| compound | theory | remark | work of separation [J m⁻²] |
|---|---|---|---|
| CuZn (110) on LiAlO₂ (100) | ML-r2SCAN+rVV10 | this method failed a lab check | 0.45 |
| Al₃Sc (111) on TaN-terminated Ta₂N (112̄1) | ML-r2SCAN+rVV10 | this method failed a lab check | 3.08 |
| Cu₃Au (111) on YPO₄ (100) | ML-r2SCAN+rVV10 | this method failed a lab check | 0.71 |
| Sr (111) on TiB (210) | ML-r2SCAN+rVV10 | this method failed a lab check | 1.82 |
| Ca (001) on Li₃PO₄ (010) | ML-r2SCAN+rVV10 | this method failed a lab check | 0.45 |
| Nb(110) on Ta2O5(100) (B-type pentoxide structure) | ML-r2SCAN+rVV10 | this method failed a lab check | 2.40 |
| CoAl (110) on CaWO₄ (001) | ML-r2SCAN+rVV10 | this method failed a lab check | 0.69 |
| Mg (0001) on TaSi₂ (101̄1) | ML-r2SCAN+rVV10 | this method failed a lab check | 2.01 |